| Crystal | Symmetry | Functional | Estimated band gap [eV] |
|---|---|---|---|
| Pb₃Al₂O₉ | P1, No. 1 | ML-DD-r2SCANH with spin-orbit coupling | 2.00 |
| Zn₄MoN₄ | P-42₁m, No. 113 | ML-DFT-HSE06 | 0.39 |
| Ba3OTeS | R3m | ML-DFT-HSE06 | 2.50 |
| K₃NaPu₂O₉ | P-3m1, No. 164 | ML-PBE0 | 3.74 |
| K₂Y₂NpS₆ | C2/m, No. 12 | ML-DFT-HSE06 | 2.98 |
| Ba₆La₂In₄O₁₅ | Cc, No. 9 | ML-DFT-HSE06 | 3.76 |
| SiIn₃P₂S₂ | P-4m2, No. 115 | ML-DD-r2SCANH with spin-orbit coupling | 1.48 |
| Na₃TlCl₆ | P2₁/c, No. 14 | ML-DFT-HSE06 | 3.67 |